Estimated by a model fitted to DFT

crystal; theory; remark; result
TiSi2(021) (Cmcm)/TmTl(110) interface; ML-predicted r²SCAN+rVV10; -; ideal work of separation (W_sep) 2.26 J/m²
La(111) on Ta2O5(100) (B-type pentoxide structure); ML-predicted r²SCAN+rVV10; this method failed a lab check: a work of adhesion's change between two substrates; separation work 1.7 J/m²
Er(10-10)/FePt(101) interface; ML-predicted r²SCAN+rVV10; -; ideal work of separation (W_sep) 3.7 J/m²
Fm-3m Rh(111) on P63/mmc Be(10-11); ML-predicted r²SCAN+rVV10; -; ideal work of separation (W_sep) 5.24 J/m²
I-42d CuBSe2(101) on R-3m RbTbSe2(10-14); ML-predicted r²SCAN+rVV10; -; ideal work of separation (W_sep) 0.65 J/m²
HfSi(001)/TaSe3(10-1) interface; ML-predicted r²SCAN+rVV10; -; ideal work of separation (W_sep) 0.93 J/m²
P-3m1 Co2AlSi2(11-20) on P41212 Ti5Si4(101); ML-predicted r²SCAN+rVV10; -; ideal work of separation (W_sep) 3.25 J/m²
Pd(100)/FeSe2(101) interface; ML-predicted r²SCAN+rVV10; this method failed a lab check: work of separation; ideal work of separation (W_sep) 2.26 J/m²
Hf(0001) on B-ended ReB2(0001) (rhenium diboride structure); ML-predicted r²SCAN+rVV10; this method has passed no lab check, and failed one on pairs that react; separation work 5.09 J/m²
TiPtGe(110)/LaCuOSe(100) interface; ML-predicted r²SCAN+rVV10; -; ideal work of separation (W_sep) 1.66 J/m²
Mo(110)/zinc blende-type BN(110) interface; ML-predicted r²SCAN+rVV10; this method failed its lab check; separation work 2.7 J/m²
KPrO2(10-14)/Cu2GeSe3(010) interface; ML-predicted r²SCAN+rVV10; -; ideal work of separation (W_sep) 0.85 J/m²
Pm-3m TmIn3(110) on Fm-3m NbN(100); ML-predicted r²SCAN+rVV10; -; ideal work of separation (W_sep) 1.66 J/m²
P4/mmm NbRu(101) on C2221 Y3TaO7(100); ML-predicted r²SCAN+rVV10; this method failed a lab check: work of separation; ideal work of separation (W_sep) 1.88 J/m²
SrMg(100)/InAs(110) interface; ML-predicted r²SCAN+rVV10; this method failed a lab check: work of separation; ideal work of separation (W_sep) 1.46 J/m²
R-3m KPrO2(10-14) on R-3m B6O(01-12); ML-predicted r²SCAN+rVV10; -; ideal work of separation (W_sep) 1.43 J/m²